(001)-oriented Ca3La3Zn3PtAu2 surface in Amm2
functional: ML-r2SCAN meta-GGA
specific surface energy: 0.67 J/m2

CeMg4Cu2Ir20 in Cmmm
functional: ML-r2SCAN meta-GGA
estimated band gap: 0.00 eV